Estimates, from a fitted model

Table. ML-estimated high-frequency dielectric constant.
S3Se6Tm2: 7.1
Dy2Zr2O7 (dysprosium zirconium oxide): 4.23
FeSbSe3: 13.1
Fe0.23Bi0.69O (iron bismuth oxide): 6.9
Rb0.4K0.6Br (rubidium potassium bromide): 2.34
MgBiGaS4 [Pnma]: 6.6
Sr6Ru2ON6: 7.1
Co0.24Ni0.76TiO3 (cobalt nickel titanium oxide): 5.1
Ba3Ca2N6Si2: 5.2
HLaO2: 3.82
Mg0.01Zn0.99Te: 7.3
Al0.128La0.512In0.13Ga0.23N: 6.6
F2O4Sr3Zn2: 3.23
SrP2Bi2O9: 3.87
Cs3P3S12Y2: 4.26
Ba3Na3Ho2P5 (barium sodium holmium phosphide): 7.5